## La-Ru-Ga compound LaRuGa2 in P21/m
ML-r²SCAN results
imaginary dielectric function ε2 (interband only) at 1.25 eV: 26.8

## Mg8PtSc2 in C2/m
ML-r²SCAN results
imaginary dielectric function ε2 (interband only) at 1.25 eV: 34.5

## Ir-Cu-Pd compound IrCuPd in C2/m
ML-r²SCAN results
imaginary dielectric function ε2 (interband only) at 1.25 eV: 55.1

## Zr-V-Ni-Pt compound Zr5V15Ni2Pt4 in C2/m
ML-r²SCAN results
imaginary dielectric function ε2 (interband only) at 1.25 eV: 45.6

## TiVTe (titanium vanadium telluride) in P4/nmm
ML-r2SCAN+rVV10 results
imaginary dielectric function ε2 (interband only) at 1.25 eV: 16.1

## SrNiCu4 in P-6m2
ML-r²SCAN results
imaginary dielectric function ε2 (interband only) at 1.25 eV: 25.4

## Mg4RuRhSi2 (magnesium ruthenium rhodium silicide) in P-6m2
ML-r²SCAN results
imaginary dielectric function ε2 (interband only) at 1.25 eV: 14.4

## Hf6Ga4Cu5Ni2Rh4 in P-4m2
ML-r²SCAN results
imaginary dielectric function ε2 (interband only) at 1.25 eV: 25.7

## Ba-La-Bi compound BaLaBi in I4/mmm
ML-r2SCAN+rVV10 results
imaginary dielectric function ε2 (interband only) at 1.25 eV: 9.1

## Ni-Au-Ru compound Ni2AuRu4 in I4/mmm
ML-r²SCAN results
imaginary dielectric function ε2 (interband only) at 1.25 eV: 67

## La4EuAl2Co8 in P4mm
ML-r²SCAN results
imaginary dielectric function ε2 (interband only) at 1.25 eV: 31.5

## IrPtSb3 (iridium platinum antimonide) in R-3
ML-r²SCAN results
imaginary dielectric function ε2 (interband only) at 1.25 eV: 22.4

## CaYRh2 in P4/mmm
ML-r²SCAN results
imaginary dielectric function ε2 (interband only) at 1.25 eV: 19.1

## Sr-La-In compound SrLaIn2 in P4/mmm
ML-r²SCAN results
imaginary dielectric function ε2 (interband only) at 1.25 eV: 26.0

## TiVMn2As4 in Pbcn
ML-r²SCAN results
imaginary dielectric function ε2 (interband only) at 1.25 eV: 24.3

## Y3Sc8InSiTe5S3 in P3m1
ML-r2SCAN+rVV10 results
imaginary dielectric function ε2 (interband only) at 1.25 eV: 14.0

## Mo3BBi in P3
ML-r2SCAN+rVV10 results
imaginary dielectric function ε2 (interband only) at 1.25 eV: 34.4

## CoNi2S4 (cobalt nickel sulfide) in Fd-3m
ML-r²SCAN results
imaginary dielectric function ε2 (interband only) at 1.25 eV: 19.2

## La-Au-W compound LaAu9W2 in I41/amd
ML-r²SCAN results
imaginary dielectric function ε2 (interband only) at 1.25 eV: 34.4

## ordered CuGa1.5Al0.5 in P21/m
ML-r²SCAN results
imaginary dielectric function ε2 (interband only) at 1.25 eV: 36.0

## YPd2SnSe (yttrium palladium tin selenide) in Imm2
ML-r²SCAN results
imaginary dielectric function ε2 (interband only) at 1.25 eV: 16.2

## TiNbNP in P-6m2
ML-r²SCAN results
imaginary dielectric function ε2 (interband only) at 1.25 eV: 26.7

## Ca-Sc-In-Cu compound CaScInCu in P4mm
ML-r²SCAN results
imaginary dielectric function ε2 (interband only) at 1.25 eV: 16.6

## ordered Al0.6In0.4 in I4/mmm
ML-r²SCAN results
imaginary dielectric function ε2 (interband only) at 1.25 eV: 48.8

## TiGeBi14Te6 in Pnnm
ML-r2SCAN+rVV10 results
imaginary dielectric function ε2 (interband only) at 1.25 eV: 39.5

## Sc4InN2Mg in P-6m2
ML-r²SCAN results
imaginary dielectric function ε2 (interband only) at 1.25 eV: 19.3

## Hf5TiSi4 in P4/m
ML-r²SCAN results
imaginary dielectric function ε2 (interband only) at 1.25 eV: 23.5

## Y-Mg-Co-Cu compound Y6Mg4Co2Cu3 in R3
ML-r²SCAN results
imaginary dielectric function ε2 (interband only) at 1.25 eV: 29.3

## PFeRu2 in P4/mmm
ML-r²SCAN results
imaginary dielectric function ε2 (interband only) at 1.25 eV: 33.0

## Ca-Ga-Cu-Ni compound CaGa3CuNi3 in R3
ML-r²SCAN results
imaginary dielectric function ε2 (interband only) at 1.25 eV: 28.9

## ZrMg2N4 (zirconium magnesium nitride) in Cmcm
ML-r²SCAN results
imaginary dielectric function ε2 (interband only) at 1.25 eV: 6.1

## Zn7Cu24Si32Ir in Cm
ML-r²SCAN results
imaginary dielectric function ε2 (interband only) at 1.25 eV: 26.6